Surrogate-model predictions

Calculations on a nearest-neighbor pair of an extra, interstitial F atom and Ca at a Sn site in rutile SnO2 with estimated HSE06 (remark: shallow levels aren't counted) yield a distance of the -1/-2 level below the conduction band of 1.36 eV.
Calculations on Al on the Mo sublattice next to one Ga atom in place of a host Mo atom in molybdenite (MoS2) [P63/mmc] with surrogate HSE06 (remark: shallow levels aren't counted) yield a thermodynamic charge transition level (-2/-3) from the valence band of 0.95 eV.
Calculations on a nearest-neighbor pair of a N_i interstitial and an As_O substitution in α-Al2O3 with ML-predicted HSE06 (remark: shallow levels aren't counted) yield a thermodynamic +4/+3 level above the valence band of 1.2 eV.
With ML-HSE06, we obtain for F substituting for C beside a F_C substitution in 4H-SiC (remark: shallow levels aren't counted) a ε(+4/+2) measured down from the conduction band edge of 2.44 eV.
With ML-estimated HSE06, we obtain for a nearest-neighbor pair of interstitial Ni and a P atom occupying a La site in hexagonal La2O3 [P-3m1] a binding energy of the neutral pair of 1.2 eV.
Calculations on P at a site normally held by O directly beside a single H interstitial in bixbyite In2O3 with estimated HSE06 (remark: shallow levels aren't counted) yield a +4/+2 ionization level above the VBM of 1.35 eV.
With ML-estimated r2SCAN, we obtain for the P interstitial carrying total charge +1 in germanium a migration energy of 0.45 eV.
With ML-predicted HSE06, we obtain for the first-neighbour pair formed by O at an interstitial site and the Mg-on-In substitution in InGaZnO4 [P2/m] (an ordered alloy) (remark: shallow levels aren't counted) a location of ε(0/-1) above the valence band edge of 1.43 eV.